Estimates, from a fitted model

# ML-estimated room-temperature thermal conductivity [W/(m K)]; ML-estimated Young modulus [GPa]
Re3Rb3S4I4, 0.78 18.3
Pb2ZnYb2, 14 55
KTe2Bi, 0.78 39.7
Mo4SnZn6Se20, 1.9 39.5
MgHfNd2O6, 3.1 210
Ni3Hf3As4, 3.3 189
K5RuSb2, 1.1 21.6
KAsP2S6, 1.2 22.9
Zr0.93Ti0.07CoAs, 6.0 225
InAs3O9, 5.3 81
Ta0.4Ti0.6O2, 3.5 244
Ce3SbS2F2O4, 1.7 103
AlMgClO2, 8 145
CuAsS2, 1.8 74
Bi2Pd2Yb, 14 58
Fe5Er3O12, 5.4 192